Surrogate-model predictions

According to surrogate r²SCAN, diffusion of the Cu_Be-V_Be complex in wurtzite BeO (space group P6_3mc) (q = -2) has a migration barrier of 1.92 eV.
At the ML-r²SCAN level, Bi migration by the interstitial mechanism in ZnO (space group P63mc) (wurtzite, charge +5) shows a migration barrier of 1.82 eV.
At the ML-predicted r²SCAN level, As migration by the interstitial mechanism in GaP (space group F-43m) (zinc-blende, charge +3) shows a migration barrier of 1.32 eV.
According to surrogate r²SCAN, Cr_i migration in rock-salt MgO (space group Fm-3m) (q = +2) has a migration barrier of 0.72 eV.
According to ML-predicted r²SCAN, N migration by the interstitial mechanism in HfSiO4 (space group I41/amd) (zircon-type, charge -1) has a migration barrier of 1.27 eV.
According to estimated r²SCAN, Br_i migration in α-quartz GeO2 (space group P3_121) (q = +3) has a migration barrier of 1.2 eV.
According to ML-predicted r²SCAN, Zn_i migration in tetragonal O2Zr (space group P4_2/nmc) (q = +2) has a migration barrier of 1.71 eV.
According to estimated HSE06, Sb_i migration in zinc-blende SeZn (space group F-43m) (q = +2) has a migration barrier of 0.86 eV.
At the ML-HSE06 level, Mo_i migration in zinc-blende AlAs (space group F-43m) (q = +3) shows a migration barrier of 1.91 eV.
At the ML-r²SCAN level, Li migration by the vacancy mechanism in Ta (space group Im-3m) (bcc, on Ta's site, paired with a vacancy of Ta) shows a migration barrier of 0.81 eV.
According to surrogate r²SCAN, diffusion of the Ca_Ru-V_Ru complex in hcp Ru (space group P6_3/mmc) has a migration barrier of 2.54 eV.
According to estimated r²SCAN, Ge_i migration in rutile O2Sn (space group P4_2/mnm) (q = +2) has a migration barrier of 0.72 eV.
At the ML-estimated HSE06 level, diffusion of the Zr_Si-V_Si complex in 3C-CSi (space group F-43m) (q = 0) shows a migration barrier of 5.72 eV.
According to ML-predicted r²SCAN, Lu_i migration in hexagonal La2O3 (space group P-3m1) (q = +1) has a migration barrier of 1.14 eV.
According to estimated r²SCAN, Si migration by the interstitial mechanism in Cu2O (space group Pn-3m) (cuprite, charge +2) has a migration barrier of 0.7 eV.
At the ML-estimated r²SCAN level, diffusion of the Ag_Si-V_Si complex in fluorite-type CoSi2 (space group Fm-3m) shows a migration barrier of 1.84 eV.